Estimates, from a fitted model

For each compound: ML-estimated bandgap [electron-volts]; ML-estimated Debye temperature [K]; ML-estimated formation enthalpy per atom [eV per atom]; ML-estimated average volume per atom [Å³]
ordered Cd0.75Zn0.25Te | 1.63 170 -0.52 31.9
ScSiS2 | 1.27 400 -1.4 19.40
Na2Nb1.25V0.75O6F | 3.29 390 -2.7 13.70
Li2EuSi0.2Ge0.8S4 | 2.54 300 -1.5 20.6
Li2MgI4 | 5.02 180 -1.4 30.6
ErCoSi2O7 | 3.49 540 -3.0 11.25
rubidium cesium oxide (Rb1.8Cs0.2O) | 2.15 160 -1.2 26.4
Dy2GeBi2Te7 | 0.24 170 -0.74 31.4
PRu0.35Pt0.65S | 1.26 420 -0.75 15.68
Ca0.96Co1.04GeO4 | 3.16 450 -2.2 12.39
Na3As0.9P0.1 | 1.05 300 -0.53 25.1
barium tin telluride (BaSnTe3) | 0.52 150 -0.9 36.3
Cs2NaYI5.98Cl0.02 | 3.89 120 -1.7 44.8
sodium strontium bromide (NaSrBr3) | 6.06 170 -2.2 31.3
Dy2GeSe5 | 1.34 230 -1.4 24.0
Ga5Sn(PbS3)4 | 2.21 210 -0.72 23.9
SrMo5Pb2O9F8 | 1.70 350 -2.4 13.16
hafnium tin sulfide (HfSnS4) | 1.85 230 -1.1 22.6
Tm3NbO7 | 3.89 440 -3.7 12.84
gadolinium iron oxide (GdFe2O4) | 0.58 430 -2.4 12.54
copper indium aluminum sulfide (Cu2In1.88Al0.12S5) | 1.35 270 -0.59 20.7
RbCu2PS4 (Ama2) | 2.89 290 -0.67 21.6
Li2C3(SeO3)4 | 4.79 290 -1.2 13.23
GaMo4Se6Te2 | 0.54 250 -0.65 21.8